Neural-network predictions for materials that may not exist (not calculations):

Compound	Method	Remark	Predicted Tauc gap [eV]
amorphous Hf64H26Ga10 oxide	ML-r2SCAN with HSE06's shift	a learned potential made the glass; this method failed a lab check	5.4